Neural-network predictions for known or invented materials

According to ML-r2SCAN+rVV10, the (110) surface of Ca4SnS5 [I4/mmm] has a surface energy per unit area of 0.55 J/m².

According to ML-r2SCAN, the (2-1-16) Sc3Rh6C8 surface [R-3] has a surface energy per unit area of 1.63 J/m².

At the ML-r2SCAN level, the (321) surface of Sc4Mg3Ni [Im-3m] shows a surface energy per unit area of 1.17 J/m².

At the ML-r2SCAN level, the (112) Na4Zn2SbAsS8 surface [P-4] shows a surface energy per unit area of 0.32 J/m².

At the ML-r2SCAN+U level, the (0001) LaCr(PO4)2 surface [P-3] shows a surface energy per unit area of 1.00 J/m².

According to ML-r2SCAN, the (101) CuNi5S4 surface [C2] has a surface energy per unit area of 0.63 J/m².

At the ML-r2SCAN level, the (10-17) surface of Na3Sc8Zr3Se16 [R3m] shows a surface energy per unit area of 0.53 J/m².

At the ML-r2SCAN+rVV10 level, the (100) GeSbSe surface [C2/m] shows a surface energy per unit area of 0.18 J/m².

According to ML-r2SCAN, the (0001) Pt2Cu12Ga5 surface [R-3m] has a surface energy per unit area of 1.20 J/m².

At the ML-r2SCAN+rVV10 level, the (10-2) Cu6Te9C2N surface [P1] shows a surface energy per unit area of 0.34 J/m².

According to ML-r2SCAN, the (100) K2Rb4O9 surface [C2/m] has a surface energy per unit area of 0.22 J/m².

According to ML-r2SCAN, the (110) Li11PuB3Se3O21 surface [Pbam] has a surface energy per unit area of 0.59 J/m².

According to ML-r2SCAN, the (001) surface of TiInGa2 [I-4m2] has a surface energy per unit area of 1.24 J/m².

According to ML-r2SCAN+rVV10, the (10-11) Hf5Sb4 surface [P63/mcm] has a surface energy per unit area of 1.20 J/m².

At the ML-r2SCAN level, the (10-10) surface of Ti6BS2 [P-62m] shows a surface energy per unit area of 1.74 J/m².

According to ML-r2SCAN, the (103) ThFe2Si2 surface [I4/mmm] has a surface energy per unit area of 1.55 J/m².